## MoSc₂C₃ in P3̄m1
ML-r2SCAN results
plasma frequency: 3.4 eV

## CaTi(PO4)2 in C2/m
ML-HSE06 results
estimated band gap: 4.0 eV

## PtCd₂Cu₃O₆ in Pmna
ML-r2SCAN results
energy of formation: -0.9 eV/atom

## MnRb₃Br₅ in I4/mcm
ML-r2SCAN+rVV10 results
hole mass: 6 m_e

## CdMgS (18.75% Cd)/InAs heterojunction, coherently strained to (001)-oriented InP
ML-HSE06 + spin-orbit coupling results
remark: this method failed a lab check
hole barrier from the first layer into the second: -2.1 eV

## γ-nickel(II) orthosilicate, neutral Ni monovacancy, nickel-rich environment
ML-r2SCAN+U results
defect formation energy: 4.8 eV

## BiSn in I4̄m2, (116) slab
ML-RPBE results
adsorption energy of CO by RPBE: 0.0 eV

## Sr3In2P4 in Pnnm
ML-r2SCAN+rVV10 results
mean electron mass: 0.21 m_e